{"formula": "MgW3O10", "sg": "P21/c", "xc": "ML-r²SCANh", "ε_inf": 4.3}
{"formula": "LaMg2TaN4", "sg": "P3121", "xc": "ML-HSE06", "ε_inf": 5.4}
{"formula": "Ta2RuPtSb2", "sg": "I-42d", "xc": "ML-HSE06", "ε_inf": 16}
{"formula": "Sc2GeS4", "sg": "R-3m", "xc": "ML-HSE06", "ε_inf": 8}
{"formula": "K2NaAlO3", "sg": "C2/m", "xc": "ML-r²SCAN", "ε_inf": 2.6}
{"formula": "MgH2F6", "sg": "C2/c", "xc": "ML-r²SCAN and HSE06", "ε_inf": 1.9}
{"formula": "Cs3AsO3S", "sg": "P21/m", "xc": "ML-HSE06", "ε_inf": 2.8}
{"formula": "Ca8Mn15BeP16", "sg": "P3m1", "xc": "ML-r²SCAN", "high-frequency dielectric constant ε_∞ (r2SCAN)": 11}